Neural-network predictions for real and hypothetical materials

ML-r²SCAN run on a-SiO₂/a-HfO₂ interface with Bi–Dy oxide interlayer (cation ratio 50:50) (remark: a learned potential made the glass; this method failed a lab check; the HfO2 is largely crystalline) finished: gate threshold voltage shift = -0.578 V
ML-r²SCAN run on a-SiO₂/a-HfO₂ interface with Ba–Ag oxide interlayer (cation ratio 75:25) (remark: a learned potential made the glass; this method failed a lab check; the HfO2 is largely crystalline) finished: gate threshold voltage shift = -1.344 V
ML-r²SCAN run on a-SiO₂/a-HfO₂ interface with Ce–Pa oxide interlayer (cation ratio 75:25) (remark: a learned potential made the glass; this method failed a lab check; the HfO2 is largely crystalline) finished: gate threshold voltage shift = -0.453 V
ML-r²SCAN run on a-SiO₂/a-HfO₂ interface with Ti–Bi oxide interlayer (cation ratio 75:25) (remark: a learned potential made the glass; this method failed a lab check; the HfO2 is largely crystalline) finished: gate threshold voltage shift = -0.265 V
ML-r²SCAN run on SiO₂/HfO₂ (amorphous, dipole layer: Sn oxide, cation dose: 10.9×10¹⁴/cm²) (remark: a learned potential made the glass; this method failed a lab check; the HfO2 is largely crystalline) finished: gate threshold voltage shift = -0.016 V
ML-r²SCAN run on a-SiO₂/a-HfO₂ interface with Sr–W oxide interlayer (cation ratio 75:25) (remark: a learned potential made the glass; this method failed a lab check; the HfO2 is largely crystalline) finished: gate threshold voltage shift = -0.915 V
ML-r²SCAN run on amorphous SiO2/HfO2 with an oxide layer of 50% Gd and 50% Th (remark: a learned potential made the glass; this method failed a lab check; the HfO2 is largely crystalline) finished: gate threshold voltage shift = -0.404 V
ML-r²SCAN run on a-SiO₂/a-HfO₂ interface with Al–B oxide interlayer (cation ratio 50:50) (remark: a learned potential made the glass; this method failed a lab check; the HfO2 is largely crystalline) finished: gate threshold voltage shift = 0.027 V
ML-r²SCAN run on a-SiO₂/a-HfO₂ interface with Lu–Y oxide interlayer (cation ratio 75:25) (remark: a learned potential made the glass; this method failed a lab check; the HfO2 is largely crystalline) finished: gate threshold voltage shift = -0.270 V
ML-r²SCAN run on a-SiO₂/a-HfO₂ interface with Rb–Zr oxide interlayer (cation ratio 75:25) (remark: a learned potential made the glass; this method failed a lab check; the HfO2 is largely crystalline) finished: gate threshold voltage shift = -1.631 V
ML-r²SCAN run on a-SiO₂/a-HfO₂ interface with Ce–In oxide interlayer (cation ratio 50:50) (remark: a learned potential made the glass; this method failed a lab check; the HfO2 is largely crystalline) finished: gate threshold voltage shift = -0.341 V
ML-r²SCAN run on amorphous SiO2/HfO2 with an oxide layer of 50% Ho and 50% Zr (remark: a learned potential made the glass; this method failed a lab check; the HfO2 is largely crystalline) finished: gate threshold voltage shift = -0.209 V
ML-r²SCAN run on a-SiO₂/a-HfO₂ interface with Pm–La oxide interlayer (cation ratio 75:25) (remark: a learned potential made the glass; this method failed a lab check; the HfO2 is largely crystalline) finished: gate threshold voltage shift = -0.580 V
ML-r²SCAN run on amorphous SiO2/HfO2 with an oxide layer of 50% Eu and 50% Mo (remark: a learned potential made the glass; this method failed a lab check; the HfO2 is largely crystalline) finished: gate threshold voltage shift = -0.309 V
ML-r²SCAN run on a-SiO₂/a-HfO₂ interface with Nd–V oxide interlayer (cation ratio 50:50) (remark: a learned potential made the glass; this method failed a lab check; the HfO2 is largely crystalline) finished: gate threshold voltage shift = -0.335 V
ML-r²SCAN run on amorphous SiO2/HfO2 with an oxide layer of 75% Ho and 25% P (remark: a learned potential made the glass; this method failed a lab check; the HfO2 is largely crystalline) finished: gate threshold voltage shift = -0.316 V
ML-r²SCAN run on a-SiO₂/a-HfO₂ interface with Mo–Y oxide interlayer (cation ratio 75:25) (remark: a learned potential made the glass; this method failed a lab check; the HfO2 is largely crystalline) finished: gate threshold voltage shift = -0.256 V
ML-r²SCAN run on amorphous SiO2/HfO2 with an oxide layer of 75% Na and 25% Ti (remark: a learned potential made the glass; this method failed a lab check; the HfO2 is largely crystalline) finished: gate threshold voltage shift = -1.326 V
ML-r²SCAN run on a-SiO₂/a-HfO₂ interface with In–C oxide interlayer (cation ratio 75:25) (remark: a learned potential made the glass; this method failed a lab check; the HfO2 is largely crystalline) finished: gate threshold voltage shift = -0.155 V
ML-r²SCAN run on amorphous SiO2/HfO2 with an oxide layer of 50% Gd and 50% Yb (remark: a learned potential made the glass; this method failed a lab check; the HfO2 is largely crystalline) finished: gate threshold voltage shift = -0.374 V
ML-r²SCAN run on amorphous SiO2/HfO2 with an oxide layer of B, at 3.6×10¹⁴ cations/cm² (remark: a learned potential made the glass; this method failed a lab check; the HfO2 is largely crystalline) finished: gate threshold voltage shift = -0.140 V
ML-r²SCAN run on a-SiO₂/a-HfO₂ interface with V–Po oxide interlayer (cation ratio 75:25) (remark: a learned potential made the glass; this method failed a lab check; the HfO2 is largely crystalline) finished: gate threshold voltage shift = -0.601 V
ML-r²SCAN run on a-SiO₂/a-HfO₂ interface with Ce–Mo oxide interlayer (cation ratio 75:25) (remark: a learned potential made the glass; this method failed a lab check; the HfO2 is largely crystalline) finished: gate threshold voltage shift = -0.474 V
ML-r²SCAN run on a-SiO₂/a-HfO₂ interface with Li–Sn oxide interlayer (cation ratio 75:25) (remark: a learned potential made the glass; this method failed a lab check; the HfO2 is largely crystalline) finished: gate threshold voltage shift = -0.705 V
ML-r²SCAN run on amorphous SiO2/HfO2 with an oxide layer of 50% Dy and 50% Lu, at 3.6×10¹⁴ cations/cm² (remark: a learned potential made the glass; this method failed a lab check; the HfO2 is largely crystalline) finished: gate threshold voltage shift = -0.309 V
ML-r²SCAN run on a-SiO₂/a-HfO₂ interface with Te–Tc oxide interlayer (cation ratio 75:25) (remark: a learned potential made the glass; this method failed a lab check; the HfO2 is largely crystalline) finished: gate threshold voltage shift = -0.667 V
ML-r²SCAN run on a-SiO₂/a-HfO₂ interface with Al–Mo oxide interlayer (cation ratio 75:25) (remark: a learned potential made the glass; this method failed a lab check; the HfO2 is largely crystalline) finished: gate threshold voltage shift = 0.130 V
ML-r²SCAN run on a-SiO₂/a-HfO₂ interface with Nb–Te oxide interlayer (cation ratio 75:25) (remark: a learned potential made the glass; this method failed a lab check; the HfO2 is largely crystalline) finished: gate threshold voltage shift = -0.476 V
ML-r²SCAN run on amorphous SiO₂/HfO₂ interface with 10.9×10¹⁴ cations per cm² (50% Ra, 50% Lu) added as an oxide layer (remark: a learned potential made the glass; this method failed a lab check; the HfO2 is largely crystalline) finished: gate threshold voltage shift = -0.687 V
ML-r²SCAN run on amorphous SiO2/HfO2 with an oxide layer of 75% U and 25% Lu (remark: a learned potential made the glass; this method failed a lab check; the HfO2 is largely crystalline) finished: gate threshold voltage shift = -0.140 V
ML-r²SCAN run on amorphous SiO2/HfO2 with an oxide layer of 50% Cs and 50% Sc (remark: a learned potential made the glass; this method failed a lab check; the HfO2 is largely crystalline) finished: gate threshold voltage shift = -1.089 V
ML-r²SCAN run on amorphous SiO2/HfO2 with an oxide layer of 75% Nb and 25% C (remark: a learned potential made the glass; this method failed a lab check; the HfO2 is largely crystalline) finished: gate threshold voltage shift = -0.290 V